Task: estimate the ML-r²SCAN result for silver palladium germanide (Ag₂Pd₂Ge₃) in Cmcm.
Answer: E_f -0.1 eV per atom

Q: What does ML-r²SCAN+rVV10 give for Li₅Cd₃Ni₂P₅O₂₀ in P2₁/c?
A: The E_f is -2.3 eV per atom.

Task: estimate the ML-r²SCAN+U result for ErMg₂Cu₇Hg₂O₁₄ in Pmm2.
Answer: E_f -1.3 eV per atom

Q: What does ML-r²SCAN give for Mg5TiPt6 in Immm?
A: The E_f is -0.9 eV per atom.

Q: What does ML-r²SCAN give for La₄MgAl₄NiO₁₂ in R-3?
A: The E_f is -3.2 eV per atom.

Task: estimate the ML-r²SCAN result for yttrium ruthenium germanide (Y₅RuGe₃) in P6₃/mcm.
Answer: E_f -0.8 eV per atom

Task: estimate the ML-r²SCAN result for intermetallic Ta₄RuGa in P3m1.
Answer: E_f -0.2 eV per atom

Q: What does ML-r²SCAN give for intermetallic TaFeRhIn in F-43m?
A: The E_f is -0.2 eV per atom.

Q: What does ML-r²SCAN give for CuCr₄GeS₈ in F-43m?
A: The E_f is -0.8 eV per atom.

Task: estimate the ML-r²SCAN result for intermetallic Ra₂Mg₁₇ in R-3m.
Answer: E_f 0.0 eV per atom

Task: estimate the ML-HSE result for NiAs₂O₄ in P4₂/mbc.
Answer: E_f -1.3 eV per atom

Task: estimate the ML-GGA-PBEsol result for rhodium nickel copper hydride (Rh₂Ni₆Cu₂H₅) in P-3m1.
Answer: E_f 0.0 eV per atom

Q: What does ML-r²SCAN+rVV10 give for francium mercury fluoride (FrHg₂F₇) in Cmmm?
A: The E_f is -1.7 eV per atom.

Q: What does ML-r²SCAN+U give for zinc vanadium oxide (Zn₆VO₈) in I4/mmm?
A: The E_f is -1.7 eV per atom.

Q: What does ML-r²SCAN give for thulium scandium sulfide (Tm₃ScS₆) in F222?
A: The E_f is -2.3 eV per atom.

Task: estimate the ML-r²SCAN result for Sr9Ca4Mg2Sc8Ag in P4/mmm.
Answer: E_f 0.1 eV per atom

Task: estimate the ML-r²SCAN+U+rVV10 result for BaFe₃AsO₇ in R-3m.
Answer: E_f -1.8 eV per atom

Q: What does ML-r²SCAN give for LaCo3 in P-3m1?
A: The E_f is 0.0 eV per atom.

Q: What does ML-r²SCAN give for Ni5YP2 in Immm?
A: The E_f is -0.7 eV per atom.

Task: estimate the ML-r²SCAN result for intermetallic Ir₅Fe₆Al in Immm.
Answer: E_f -0.3 eV per atom

Task: estimate the ML-r²SCAN result for Rb4RuSO3 in C2/m.
Answer: E_f -1.3 eV per atom

Q: What does ML-r²SCAN give for HfZrSeS in Fm-3m?
A: The E_f is -1.2 eV per atom.

Q: What does ML-r²SCAN give for intermetallic V₆CrRu in Pm-3?
A: The E_f is -0.1 eV per atom.

Q: What does ML-r²SCAN+rVV10 give for Ta₃SiGe₄Te₁₂S in P3?
A: The E_f is -0.3 eV per atom.